{"formula": "Mg₅MnTe₆", "sg": "C2/m", "case": "T = 300 K", "xc": "ML-r2SCAN meta-GGA", "median vg of heat-carrying phonons [km/s]": 2.29}
{"formula": "Lu₂AlO₃N", "sg": "I4mm", "case": "T = 300 K", "xc": "ML-r2SCAN meta-GGA", "median vg of heat-carrying phonons [km/s]": 3.23}
{"formula": "Ba₂ZnSbP", "sg": "P2₁/m", "case": "T = 300 K", "xc": "ML-r²SCAN+rVV10", "median vg of heat-carrying phonons [km/s]": 1.66}
{"formula": "Ba₆MgV₂O₁₂", "sg": "C2/m", "case": "T = 300 K", "xc": "ML-r2SCAN meta-GGA", "median vg of heat-carrying phonons [km/s]": 2.54}
{"formula": "Co₂MgGe₂O₇", "sg": "P-42₁m", "case": "T = 300 K", "xc": "ML-r²SCAN+U", "median vg of heat-carrying phonons [km/s]": 3.00}
{"formula": "HfTiO4", "sg": "P2/c", "case": "at 300 K", "xc": "ML-r2SCAN meta-GGA", "median vg of heat-carrying phonons [km/s]": 3.10}
{"formula": "Be₂GaGe₂N₅", "sg": "Cmc2₁", "case": "T = 300 K", "xc": "ML-r2SCAN meta-GGA", "median vg of heat-carrying phonons [km/s]": 4.65}
{"formula": "CaCdF₄", "sg": "P-42₁c", "case": "T = 300 K", "xc": "ML-r²SCAN+U", "median vg of heat-carrying phonons [km/s]": 2.46}
{"formula": "HfTiSnO6", "sg": "P21/c", "case": "at 300 K", "xc": "ML-r2SCAN meta-GGA", "median vg of heat-carrying phonons [km/s]": 3.15}
{"formula": "Mg₂AlCr₃Se₈", "sg": "R-3m", "case": "T = 300 K", "xc": "ML-r2SCAN meta-GGA", "median vg of heat-carrying phonons [km/s]": 2.56}
{"formula": "Zn₂(BO₃)Br", "sg": "Pnma", "case": "T = 300 K", "xc": "ML-r2SCAN meta-GGA", "median vg of heat-carrying phonons [km/s]": 1.95}
{"formula": "Co₃Mn₄O₁₄", "sg": "Cc", "case": "T = 300 K", "xc": "ML-r²SCAN+U", "median vg of heat-carrying phonons [km/s]": 3.97}
{"formula": "yavapaiite-type SrGe(PO₄)₂", "sg": "C2/m", "case": "T = 300 K", "xc": "ML-r2SCAN meta-GGA", "median vg of heat-carrying phonons [km/s]": 3.10}
{"formula": "Sr₂SiO₂Se₂", "sg": "P1", "case": "T = 300 K", "xc": "ML-r2SCAN meta-GGA", "median vg of heat-carrying phonons [km/s]": 2.18}
{"formula": "AgAl5Se8", "sg": "C2", "case": "at 300 K", "xc": "ML-r2SCAN meta-GGA", "median vg of heat-carrying phonons [km/s]": 1.87}
{"formula": "BaGe3Te4", "sg": "P-43m", "case": "at 300 K", "xc": "ML-r²SCAN+rVV10", "median vg of heat-carrying phonons [km/s]": 1.25}
{"formula": "Bi₃ZnCrS₇", "sg": "P6₃", "case": "T = 300 K", "xc": "ML-r2SCAN meta-GGA", "median vg of heat-carrying phonons [km/s]": 1.69}
{"formula": "Sr5PbO6", "sg": "C2/m", "case": "at 300 K", "xc": "ML-r²SCAN+rVV10", "median vg of heat-carrying phonons [km/s]": 2.57}
{"formula": "GeAs₂S₅", "sg": "Pba2", "case": "T = 300 K", "xc": "ML-r²SCAN+rVV10", "median vg of heat-carrying phonons [km/s]": 1.84}
{"formula": "Ga2CaP2", "sg": "Cmc21", "case": "at 300 K", "xc": "ML-r²SCAN+rVV10", "median vg of heat-carrying phonons [km/s]": 2.86}
{"formula": "Ra₂Y₃O₈", "sg": "P-1", "case": "T = 300 K", "xc": "ML-r²SCAN+U", "median vg of heat-carrying phonons [km/s]": 2.28}
{"formula": "Si₂WF₈", "sg": "P-1", "case": "T = 300 K", "xc": "ML-r²SCAN+U", "median vg of heat-carrying phonons [km/s]": 2.04}
{"formula": "Al₂LuRuO₆", "sg": "Fm-3m", "case": "T = 300 K", "xc": "ML-r2SCAN meta-GGA", "median vg of heat-carrying phonons [km/s]": 3.59}
{"formula": "Sr₃CaPdO₆", "sg": "R-3c", "case": "T = 300 K", "xc": "ML-r2SCAN meta-GGA", "median vg of heat-carrying phonons [km/s]": 3.14}